# Predictions of a model fitted to DFT for possibly hypothetical materials (not calculations)

With ML-HSE06 on a learned potential's paths, we obtain for Sr migration by the interstitial mechanism in Sr32Se31 [Pm-3m] (charge: 1, path: the easiest) a diffusion energy barrier of 1.51 eV.
Calculations on the (010) face of monoclinic Pd3Sb2S2 [C2/m] with ML-r2SCAN yield a specific surface energy of 0.53 J/m².
With ML-RPBE, we obtain for the (103) face of ThCr2Si2-type PrCo2P2 an Ead of N using RPBE of -0.03 eV.
Calculations on α-Ga2O3 (0001) contacted by Er with ML-r2SCAN with HSE06 band edges (remark: this method failed a lab check; 4f levels left out) yield a Schottky barrier Φn of -0.01 eV.
Calculations on non-crystalline B21Hf9P4Si66 with ML-r2SCAN (remark: a learned potential made the glass) yield a density of 5.07 g/cc.
Calculations on NbPt2S3 in bilayer form with ML-r2SCAN+rVV10 (remark: this method failed a lab check) yield a reversible work of separation per unit interface area of 0.410 J/m².
Calculations on non-crystalline Ge29Se71 with ML-r2SCAN+D3 (remark: a learned potential made the glass) yield a predicted Eg excluding tail states of 1.75 eV.
With ML-r2SCAN, we obtain for Mg and Mo on each other's sites in Ba2MgMoO6 [Fm-3m] (charge: 0) a total energy change on exchanging the positions of two nearby atoms of 3.44 eV.
Calculations on tetragonal Er3Pd6Ga2 [P-4m2] with ML-r2SCAN+rVV10 yield a G of 38.4 GPa.
With ML-r2SCAN, we obtain for tetragonal In3AlP4 [I-42m] (temp. 300 K) an isotope-pure lattice thermal conductivity (LTC) of 34 W/mK.
With ML-r2SCAN+rVV10, we obtain for Te2MoO7 [Pmn21] an E_form of -1.48 eV per atom.
With ML-r2SCAN+rVV10, we obtain for non-crystalline In23Te77 (remark: a learned potential made the glass) a modulus of elasticity of 22.3 GPa.
With ML-r2SCAN, we obtain for ZrO2 covered by largely disordered Lu3Pd (remark: a learned potential made the glass) a work of separation W_sep without relaxation of 5.05 J/m².
With ML-r2SCAN, we obtain for the (131) face of monoclinic In2S3 [C2/m] a specific surface energy of 0.27 J/m².
With ML-r2SCAN+rVV10, we obtain for monoclinic LiMgAlP2 [P21/c] (temperature: 300) an average lattice thermal conductivity κL at 300 K without isotope scattering (Boltzmann transport equation, r2SCAN) of 5.8 W/mK.
Calculations on Te in Ni at 500 K with ML-r2SCAN yield a Gibbs free energy of grain boundary segregation of -0.94 eV.